Surrogate-model predictions (not simulated directly).

Calculations on amorphous Na$_{0.54}$Ge$_{0.37}$Al$_{0.09}$O$_{1.15}$ with ML-r2SCAN (remark: a learned potential made the glass) yield a static dielectric constant of 7.8.
With ML-r2SCAN, we obtain for amorphous Mg$_{0.95}$Ga$_{0.05}$O$_{1.03}$ (remark: a learned potential made the glass) a static dielectric constant of 10.0.